Surrogate-model predictions for known or invented materials:

ML-r2SCAN+rVV10 gives 1L phosphorene supported on ZrSiSe an unrelaxed W_sep of 0.3 J m-2.
ML-r2SCAN+rVV10 gives AgTe2 (Pa-3) a G of 16 GPa.
ML-r²SCAN gives CaHfS3 (calcium hafnium sulfide) (P-31m) an average linear thermal expansion coefficient at room temperature of 11 ppm/K.
ML-r2SCAN+U gives FeNiP4O12 (C2) (remark: without LO-TO splitting) a highest Γ-point phonon frequency of 1283 1/cm.
ML-r2SCAN+rVV10 with HSE06 band edges gives YBO3 (100) [Cmcm] on a CuInSe2 (103) [I-42d] substrate a valence band step from CuInSe2 to YBO3 of -3.0 eV.
ML-r2SCAN with HSE06 band edges predicts that an YS/CdTe (001) stack (remark: this method failed a lab check) has an n-type barrier height of 0.3 eV.
ML-r²SCAN predicts that DyLaP4 (F-43m) (remark: 4f levels left out) has a predicted energy band gap of 0.0 eV.
ML-r2SCAN with HSE06 band edges predicts that a CoGa3/Si (110) stack, with C segregated at the interface (remark: this method failed a lab check) has an n-type barrier height of 0.5 eV.
ML-r2SCAN+rVV10 predicts that Sr10BiSbPdN2 (R-3m) has an incompressibility of 33 GPa.
ML-r²SCAN gives InIrRhSr (P42/mnm) a predicted energy band gap of 0.0 eV.
ML-HSE gives an I substitutional on Se (I_Se) in Hg2InZn4RbSe8 (Cm) (remark: further charges may be stable) an E(1+/0) - E_VBM of 1.4 eV.
ML-r2SCAN+rVV10 with HSE06 band edges predicts that TiN(001) on HfO2(001) (tetragonal zirconia structure) has an n-type barrier height of 1.3 eV.
ML-HSEsol gives PbMo16Ge15Sb32 (P-4) a predicted energy band gap of 0.4 eV.
ML-HSE gives a H interstitial defect (H_i) in AlLiP2S6 (C2/c) (remark: further charges may be stable) an E(1+/0) - E_VBM of 2.0 eV.
ML-r²SCAN predicts that a Mo2B/α-Ga2O3 (0001) stack has a specific interface energy γ_i of 1.4 J m-2.
ML-r2SCAN with hybrid band edges predicts that the Si–Sc0.6Zr0.4O1.46N0.16 interface (remark: a learned potential made the glass; this method failed a lab check) has a conduction band step from Si to Sc0.6Zr0.4O1.46N0.16 of 1.2 eV.
ML-r2SCAN+rVV10 gives the Bi_Te + Te_Bi antisite pair in Bi2Te3 (bismuth telluride) (Pnma) (charge: 0) an energy required to interchange two atoms on nearby lattice sites of 1.1 eV.
ML-r²SCAN gives amorphous 27.3Al2O3-41.7SrO-16.5B2O3-14.4SiO2 (mol%) (remark: a learned potential made the glass) a static dielectric constant of 8.
ML-HSE gives a N substitutional on O (N_O) in BaGeTeO6 (P312) (remark: further charges may be stable) an acceptor ionization energy (0/1−) of 3.0 eV.
an ML model of a dielectric-dependent hybrid + SOC gives the interface of β-Al1.25Ga0.75O3 with β-AlScO3, strained to β-Ga2O3 (−201) (remark: this method failed a lab check) a valence band step from β-AlScO3 to β-Al1.25Ga0.75O3 of -0.1 eV.
ML-r2SCAN+rVV10 gives amorphous Ge32Te4Se64 (remark: a learned potential made the glass) a formation energy per atom of -0.2 eV/atom.
ML-r2SCAN+rVV10 predicts that 1L Bi2Se3 supported on Nb (110) has an unrelaxed W_sep of 5.3 J m-2.
ML-r2SCAN+U gives Fe2Si2RuO11 (Pmma) a G of 69 GPa.
ML-r²SCAN predicts that the Ni_B + B_Ni antisite pair in Ni8B2As (C2/m) (charge: 0) has an energy required to interchange two atoms on nearby lattice sites of 1.6 eV.